These calculated values have been blurred a little, so none is exact

## GaN, As–Sc complex (AsN–ScGa)
approximate HSE06 hybrid DFT results
binding energy (positive if they attract) (As_N(+1) + Sc_Ga(0) → As_N–Sc_Ga(+1)): -0.15 eV

## HfO2 in #29, vacancy–vacancy complex (VHf–VO)
approximate HSE06 hybrid DFT results
remark: the host may rearrange around v_Hf–v_O(0); v_Hf(0) can rearrange into a lower defect; the host may rearrange around v_Hf(0); v_Hf can rearrange into a lower defect
binding energy (positive if they attract) (between neutral defects): 6.04 eV